Predictions of a model fitted to DFT for materials that may not exist (not calculations):

crystal & symmetry & case & functional & filled surface-state position with respect to the VB maximum [eV] \\
\hline
AlMoO$_4$F(1-21) slab & P-1, No. 2 & - & ML-DFT-r2SCAN & 0.53 \\
BaLaMgTaS6 & Pc & (010) surface & ML-DFT-r2SCAN & 0.27 \\
CoSnF$_6$(11-20) slab & R-3, No. 148 & - & ML-r2SCAN+U & 0.19 \\
BiSmO3 & Pnma & (101) surface & ML-DFT-r2SCAN & 0.18 \\
La2OSe2 & Pnma & (101) surface & ML-DFT-r2SCAN & 0.27 \\
Sr2AsO4 & Pbam & (100) surface & ML-r2SCAN+U & 0.23 \\
FePtF$_6$(0001) slab & R-3, No. 148 & - & ML-r2SCAN+U & 0.6 \\
NiSb$_2$O$_6$(010) slab & Pbcn, No. 60 & - & ML-r2SCAN+U & 0.28 \\
Ni$_9$O$_2$(PO$_4$)$_4$(OH)$_2$(010) slab & P-1, No. 2 & - & ML-DFT-r2SCAN & 0.19 \\
MgGeO$_3$(100) slab & Pnma, No. 62 & - & ML-DFT-r2SCAN & 0.6 \\
NbPdBi & F-43m & (100) surface & ML-DFT-r2SCAN & 0.23 \\
InIrO$_3$(01-12) slab & R-3, No. 148 & - & ML-DFT-r2SCAN & 0.17 \\
C$_{18}$H$_{20}$AlN$_4$O$_6$(1-11) slab & P-1, No. 2 & - & ML-r2SCAN+rVV10 & 0.21 \\
Sr2Ni(BO3)2 & C2/m & (010) surface & ML-r2SCAN+U & 0.6 \\
Ra$_3$BAsS$_7$(001) slab & Pnma, No. 62 & - & ML-r2SCAN+rVV10 & 0.16 \\
KNa2BS3 & Pnma & (121) surface & ML-DFT-r2SCAN & 0.26 \\